Estimates, from a fitted model

Each compound, then its ML-estimated band gap [electron volts]
Rb2ZrAg2Te4: 1.73
NaCdP: 1.07
Ho0.3Ba0.7AgAs2: 0.53
Cr0.99Ga1.01O3: 3.14
Ba3Er2Bi8Te18: 0.29
As2MgO6: 5.14
Al0.95Ga0.05As0.82Sb0.18: 1.78
Sr2LaScO5: 5.18
Na3WBrO4: 4.80
Ti0.85Fe0.15O2: 2.58
ZnGa4FeMoO11: 2.16
Cs2Se: 3.26
ZnSc2S3.01Se0.99: 1.87
Mg2GeSnP4: 1.98
CeIn2P2S7: 2.15
Bi(CuTe)3: 0.39
BaSc2ZnSe5: 1.71
B0.7C0.3: 1.74
CrHg3Te4Br: 1.22
Lu0.67Er0.33VO4: 3.65
CsCr2BiO8: 1.92
Nd2S2O: 2.89
Te3Fe4Br21Cl2: 2.02
KSbTe2: 0.50
AgSb5S8: 1.48
Si2PCl5: 5.12
Sb0.63Bi0.37SeI: 1.45
Bi2Te1.8O1.2: 0.31
SrCuSeH: 2.27
KTb9(Cd2Se9)2: 1.92
Cs1.96Rb0.04BeCl4: 7.57
Pb2Br3F5: 3.05